# Predictions of a model fitted to DFT for real and hypothetical materials

ML-DFT-PBEsol run on Pr2Mg3Mn3Ge4 in I41/a, #88 finished: rigidity modulus = 49 GPa
ML-r2SCAN+rVV10 with HSE06 band edges run on stannite Ag2CdSnS4, Al replacing Sn (AlSn), at the chemical potential limit most favorable to the defect (remark: further charges may be stable) finished: formation energy for E_F in the middle of the band gap = 0.5 eV
ML-r2SCAN with HSE06 band edges run on ErPt3–3C-SiC(001) interface (remark: this method failed a lab check; 4f levels left out) finished: electron Schottky barrier = 0.7 eV
ML-DFT-HSE06 run on NaMgSbO4 in Pnma, #62 finished: electronic contribution to the dielectric constant = 3.1
ML-DFT-r2SCAN run on LaHf2Zn3Co2Ag4 in P4/nmm finished: rigidity modulus = 36 GPa
ML-DFT-r2SCAN run on amorphous Co61Ba17Hf22 (remark: a learned potential made the glass) finished: density = 8.4 g/cm^3
ML-DFT-r2SCAN run on PdAg2 in I4/mmm, (101) surface finished: WF = 4.5 eV
ML-DFT-r2SCAN run on KSrIrH6 in F-43m, #216 finished: hole effective mass = 36 m_0
ML-r2SCAN+rVV10 run on CsAg6Cl12 in R-3, #148 finished: K_0 = 28 GPa
ML-r2SCAN+rVV10 run on melt-quenched amorphous Ge0.2Te0.52Se0.28 (remark: a learned potential made the glass) finished: ΔE_form = 0.0 eV/atom
ML-DFT-r2SCAN run on largely disordered AuTl/a-HfO2 interface (remark: a learned potential made the glass) finished: unrelaxed work of adhesion = 0.4 J m-2
ML-r2SCAN+rVV10 run on melt-quenched amorphous Sn0.56Zn0.23In0.21O1.66 (remark: a learned potential made the glass) finished: density = 6.5 g/cm^3
ML-HSE06 + SOC run on InAs/In0.9375Ga0.0625As0.75P0.25 heterostructure on a (001) GaSb substrate (remark: this method failed a lab check) finished: band offset CBM(In0.9375Ga0.0625As0.75P0.25) − CBM(InAs) = 0.1 eV
ML-DFT-r2SCAN run on a-Ni0.57Zr0.26W0.17 (remark: a learned potential made the glass) finished: density = 10.2 g/cm^3
ML-DFT-r2SCAN run on KNaMn2Se2S2O16 in Cm, #8 finished: predicted E_g = 1.3 eV
ML-r2SCAN+rVV10 run on Mn3H4C3SI2O (011) surface in P-1, #2 finished: surface formation energy = 0.2 J m-2
ML-r2SCAN+rVV10 run on RbNb6Se8 in P-3 finished: plasma energy = 1.9 eV
ML-r2SCAN+rVV10 run on TlAlPo2 (101) surface in I4/mcm, #140 finished: surface formation energy = 0.3 J m-2
ML-r2SCAN with HSE06 band edges run on magnesium metastannate (MgSnO3) in Pnma, #62, O self-interstitial (O_{i}) (remark: further charges may be stable) finished: transition level ε(+/0) measured from the VBM = 1.2 eV
ML-r2SCAN+rVV10 with HSE06 band edges run on Pa-3 PdAs2(110) on Fd-3m Ge(111) (remark: this method failed a lab check) finished: electron Schottky barrier = 0.7 eV
ML-r2SCAN+rVV10 run on La2Zr2O7(110) on an AlInAs2(100) [zincblende (110)] substrate (remark: this method failed a lab check) finished: separation work = 0.9 J m-2
ML-r2SCAN+rVV10 run on BaAg2(121) on a CaSc2O4(001) substrate (remark: this method failed a lab check) finished: separation work = 0.9 J m-2
ML-r2SCAN+rVV10 with HSE06 band edges run on NiS(02-21)/BaMg2P2(0001) (remark: this method failed a lab check) finished: electron Schottky barrier = 1.0 eV
ML-r2SCAN with HSE06 band edges run on Li2O2 in C2/m, N on O's site (remark: further charges may be stable) finished: transition level ε(0/-) measured from the VBM = 3.8 eV